Surrogate-model predictions

rhombohedral Ti5Al2C3(0001)/cubic VRh3(100) interface by estimated r²SCAN+rVV10 => interface separation energy 5.3 J/m²
Pbam Ru5Si3(110) on Pnma Sb2S3(100) by estimated r²SCAN+rVV10 (remark: this method failed a lab check: work of separation) => interface separation energy 1.9 J/m²
trigonal SiTe2(10-10)/SiO2(100) (P4_12_12) interface by estimated r²SCAN+rVV10 (remark: this method failed a lab check: work of separation) => interface separation energy 1.9 J/m²
hexagonal WC(11-20)/tetragonal ThOTe(001) interface by estimated r²SCAN+rVV10 (remark: this method failed a lab check: work of separation) => interface separation energy 1 J/m²
hexagonal Ti3SiC2(0001)/cubic HfRu(100) interface by estimated r²SCAN+rVV10 => interface separation energy 5.3 J/m²
trigonal Ge2As2Te5(0001)/cubic GeTe(100) interface by estimated r²SCAN+rVV10 => interface separation energy 0.3 J/m²
Fm-3m Cu(111) on I41/a SrAu2O4(110) by estimated r²SCAN+rVV10 (remark: this method failed a lab check: work of separation) => interface separation energy 2.6 J/m²
Fm-3m CoSi2(111) on P63/mmc Lu(10-11) by estimated r²SCAN+rVV10 => interface separation energy 3.8 J/m²
orthorhombic CrB4(101)/tetragonal NbIr(110) interface by estimated r²SCAN+rVV10 => interface separation energy 5.4 J/m²
cubic HfB12(111)/orthorhombic AlGaN2(010) [wurtzite (10-10)] interface by estimated r²SCAN+rVV10 (remark: this method failed a lab check: work of separation) => interface separation energy 3 J/m²
tetragonal Y2BiO2(103)/tetragonal Hf2Ge(101) interface by estimated r²SCAN+rVV10 => interface separation energy 1.7 J/m²
orthorhombic Cr3C2(001)/orthorhombic ScGe(010) interface by estimated r²SCAN+rVV10 => interface separation energy 3.2 J/m²
Pm-3m RuAl(100) on P63/mmc V2GaC(0001) by estimated r²SCAN+rVV10 => interface separation energy 6.1 J/m²
cubic K3OI(110)/cubic CuCl(110) interface by estimated r²SCAN+rVV10 => interface separation energy 0.4 J/m²
rutile-type OsO2(110) covered by RuAl(110) by estimated r²SCAN+rVV10 (remark: this method has passed no lab check, and failed one on pairs that react) => work of interfacial separation per unit area 2.8 J/m²
P-6m2 MoP(10-11) on P213 FeSi(110) by estimated r²SCAN+rVV10 (remark: this method failed a lab check: work of separation) => interface separation energy 3.6 J/m²